Estimates, from a fitted model

Columns: ML-estimated lattice constant a [nm]; ML-estimated bulk modulus K [GPa]; ML-estimated modulus of elasticity [GPa]
GaSrBO3F2 (space group P63/m) is 0.4799 80 108
CdNaPS4 (space group I-4) is 0.674 26.3 31.1
CsSi8 (space group P6/mmm) is 0.898 80 126
PtNa2C6N6 (space group P-31m) is 0.823 14.3 12.0
Ru2PrSr3O9 (space group P63/mmc) is 0.5861 130 130
BiCu1.21Mn5.79O12 (space group Im-3) is 0.840 165 162
CaW0.53Mo0.47O4 (space group I41/a) is 0.5279 81 95
Hf0.03Zr0.97B2 (space group P6/mmm) is 0.3186 240 520
Dy3Co29Si4As10 (space group P4/nmm) is 0.892 165 199
IrSr2 (space group R-3m) is 0.643 33.8 36.1
ScK3Ge2O7 (space group P63/mmc) is 0.6183 75 96
Cs2KInF6 (space group P-3m1) is 0.826 32.3 41.8
Bi2Rb2O7 (space group Fd-3m) is 1.087 81 101
Ti3InN (space group Pm-3m) is 0.4226 157 196
Os0.2PO0.8 (space group P213) is 0.873 64 99
Rb2SnI2Cl2 (space group I4/mmm) is 0.5593 13.8 17.5
Sr3Ba2Fe4TlO11 (space group P4/mmm) is 0.3909 109 129
Zr2BaSr2O7 (space group I4/mmm) is 0.4163 133 187
LiMn1.72Fe0.28O4 (space group Fd-3m) is 0.866 131 127
Ba0.2Sr0.8AgSeF (space group P4/nmm) is 0.4275 56 72
AlSb3Se (space group Pm-3m) is 0.5819 40.4 48.7
Ca21Sb25 (space group R-3c) is 1.028 41.3 58
Sm3Co28.8Ni0.2Si4B10 (space group P4/nmm) is 1.165 202 245
As3NaO12Sn2 (space group R-3c) is 0.924 76 104
Mn4GdP12 (space group Im-3) is 0.795 134 244
CdTiRh2 (space group Fm-3m) is 0.5945 188 204
Nb0.0348V0.8352CoSb (space group F-43m) is 0.661 131 165
SrSi0.2Ti0.8O3 (space group Pm-3m) is 0.4057 173 266
Fe0.63Mg0.37Sb2O4 (space group P42/mbc) is 0.892 54 65
ZnAl3Ni3 (space group Ia-3d) is 0.707 140 197
Co4CaSi8 (space group I4/mmm) is 0.657 152 232
Na4SiP10 (space group R3m) is 1.024 30.6 43.6